Neural-network predictions for possibly hypothetical materials (not calculations)

Calculations on In₂MgRbCsFr₂As₄ (#44) with ML-HSE06 yield an estimated bandgap of 1.12 eV.